Estimates, from a fitted model

For each compound: ML-estimated band gap [eV]; ML-estimated bulk modulus [GPa]; ML-estimated Debye temperature [K]
AlTiBO4 = 1.69, 164, 763
Pr2O2.88Te0.12 = 3.83, 130, 347
Al2GeSe4 = 2.19, 28.6, 234
C4H19Cs19Ni7N4Co19 = 1.29, 29.3, 180
Na0.94K0.06S = 2.26, 24.6, 295
Sr3Ag2(GeS4)2 = 2.68, 48.2, 264
ZrFeO3 = 2.08, 164, 491
CsNdBaSe3 = 2.89, 31.4, 181
Na2Cd(SnSe3)2 = 2.12, 20.6, 157
Ag6PS5I = 1.98, 42.3, 156
Fe1.8Cd0.2O3 = 1.97, 191, 536
W0.96Hf0.04S2 = 2.04, 57, 253
Mn0.83Zn0.17TiO3 = 2.34, 175, 559
Ca0.2OZn0.8 = 3.50, 119, 398
GaV4Br8 = 2.39, 27.9, 179
Rb0.7Na0.3YS2 = 3.89, 46.6, 301